Rough figures, taken from calculations and perturbed at random

## rutile titanium dioxide, La diffusing interstitially, q = +3
approximate hybrid DFT (HSE06) results
remark: The r2SCAN search in the smaller supercell gave a path whose top lies 0.3 eV above this path's highest saddle in that same cell; r2SCAN's barrier changed by -0.38 eV from the smaller supercell to the larger, so it may not be converged in the cell's size; In r2SCAN a form with the displaced host atom further from the guest, or the host further rearranged, lies up to 0.7 eV below the lowest compact form
E_mig for 3D diffusion: 1.71 eV